Machine-learning estimates, not calculations

At the ML-estimated r2SCAN+rVV10 level, C2/m NbAs2(20-1) on P41212 SiO2(100) (remark: this method failed a lab check: work of separation) shows an ideal work of separation (W_sep) of 1.72 J m-2.
At the ML-estimated r2SCAN+rVV10 level, P63/mmc Be(0001) on F-43m SiGe(110) (remark: this method failed a lab check: work of separation) shows an ideal work of separation (W_sep) of 2.09 J m-2.
At the ML-estimated r2SCAN+rVV10 level, Pm-3m CuAu3(100) on I4/mmm WSi2(001) shows an ideal work of separation (W_sep) of 3.03 J m-2.
According to ML-estimated r2SCAN+rVV10, α-Pa (110)/tetragonal SnO2 (101) (remark: this method failed a lab check: work of separation) has an ideal work of separation (W_sep) of 6.49 J m-2.
At the ML-estimated r2SCAN+rVV10 level, orthorhombic Pd7Se4 (010)/trigonal SrMg2N2 (10-11) (remark: this method failed a lab check: work of separation) shows an ideal work of separation (W_sep) of 1.42 J m-2.
According to ML-estimated r2SCAN+rVV10, α-Pa (110)/cubic Li2AgSb (100) (remark: this method failed a lab check: work of separation) has an ideal work of separation (W_sep) of 2.23 J m-2.
According to ML-estimated r2SCAN+rVV10, cubic ZrRh3 (100)/tetragonal V8N (100) has an ideal work of separation (W_sep) of 5.86 J m-2.
At the ML-estimated r2SCAN+rVV10 level, bcc Nb (100)/cubic V3Ge (100) shows an ideal work of separation (W_sep) of 4.61 J m-2.
According to ML-estimated r2SCAN+rVV10, trigonal CaO2H2 (0001)/cubic GaP (111)B has an ideal work of separation (W_sep) of 0.59 J m-2.
According to ML-estimated r2SCAN+rVV10, I4/mmm Bi2O2Se(101) on Pnma GeS(100) has an ideal work of separation (W_sep) of 0.38 J m-2.
According to ML-estimated r2SCAN+rVV10, trigonal CaMg2As2 (0001)/tetragonal Sr4As2O (101) has an ideal work of separation (W_sep) of 0.79 J m-2.
At the ML-estimated r2SCAN+rVV10 level, orthorhombic GeF2 (100)/orthorhombic AlGaN2 (100) [wurtzite (11-20)] shows an ideal work of separation (W_sep) of 1.39 J m-2.